Surrogate-model predictions

| formula | symmetry | system | method | remark | result |
|---|---|---|---|---|---|
| zinc-blende BAs | - | nearest-neighbour configuration of the B monovacancy and Sn on the B sublattice | estimated HSE06 | - | binding energy of the 0 complex 1.24 eV |
| zinc-blende InP | - | nearest-neighbor pair of a missing phosphorus atom and a hafnium atom occupying an indium site | ML-HSE06 | - | binding energy (positive if they attract) (Fermi level at the conduction band's bottom) 0.44 eV |
| SnO2 | - | Re(i), q = +3, rutile | ML-estimated r2SCAN | - | migration energy 1.68 eV |
| wurtzite GaN | P63mc | substitutional Y on the Ga site and the Sn-on-Ga substitution on neighbouring sites | estimated HSE06 | - | binding energy in the neutral charge state -0.03 eV |
| rutile GeO2 | - | first-neighbour pair formed by a single Mg atom replacing Ge and the I_O substitutional defect | ML-predicted HSE06 | shallow levels aren't counted | (+1/-1) level measured from the valence band maximum 1.51 eV |
| wurtzite AlN | P63mc | beryllium in place of one aluminum atom paired with an extra, interstitial carbon atom | estimated HSE06 | - | reaction energy gain for Be_Al(-1) + C_i(-2) → Be_Al–C_i(-3) -0.6 eV |
| m-ZrO2 | - | complex of a vacancy on the O sublattice and a single Zr vacancy at nearest-neighbour separation | ML-HSE06 | - | binding energy for E_F pinned at mid-gap 3.08 eV |
| HfZrO4 | Pc | diffusing I interstitials, q = -1, ordered ferroelectric | ML-predicted r2SCAN | - | migration enthalpy 1.1 eV |